Compound, Symmetry, System, Method, Remark, Result
amorphous Ga13Sb7Ge80, -, -, ML-r2SCAN+rVV10, a learned potential made the glass, mass density 5.43 g cm⁻³
"amorphous La–Al–Si–Ca–O–N (18.9 at.% La, 11.1 at.% Al, 9.7 at.% Si, 6.5 at.% Ca, 19.9 at.% O and 33.9 at.% N)", -, -, ML-r2SCAN with HSE06's shift, a learned potential made the glass; this method failed a lab check, predicted Tauc optical gap 3.33 eV
C4H4N6O2, C2/c, -, ML-r2SCAN+rVV10, -, effective mass (holes) 6.0 m_0
Ti, P6_3/mmc, single iridium impurity atom, ML-r²SCAN, -, heat of solution ΔH_sol from the pure element -1.36 eV
CuRuS2(110), I-42d, from the bulk band edges, ML-HSE, -, ionization energy 5.93 eV
Bi4O11V2, P-1, Au dopant on an O site (Au_{O}), ML-HSE, further charges may be stable, donor level (0/+1) above Ev 2.21 eV
Zn2GaSi2N5, Cc, -, ML-r²SCAN, -, bulk modulus B0 208 GPa
69ZnO–31SnO2 glass (mol%), -, -, ML-r2SCAN+rVV10, a learned potential made the glass, Young's modulus 108 GPa
Y, Pm-3n, single manganese impurity atom, ML-r²SCAN, -, heat of solution ΔH_sol from the pure element 0.46 eV
Se3TeW2(10-13), P-6m2, -, ML-r2SCAN+rVV10, -, ionization energy 4.93 eV
Ba2Fe2GeO7, P2_1, -, ML-r2SCAN+U, -, predicted band gap Eg 3.11 eV
"junction between CdSe0.375Te0.625 and Hg0.5Mg0.5Se0.4375Te0.5625, coherently strained to (001)-oriented MgS0.3125Te0.6875", -, -, ML-HSE06 with spin–orbit coupling, this method failed a lab check, conduction band offset (Hg0.5Mg0.5Se0.4375Te0.5625 relative to CdSe0.375Te0.625) -0.14 eV